Estimated by a model fitted to DFT

Task: estimate the ML-predicted r2SCAN+rVV10 result for Pm-3m AuZn(111) on P-3m1 Sc2C(0001).
Answer: work of separation 3.09 J/m²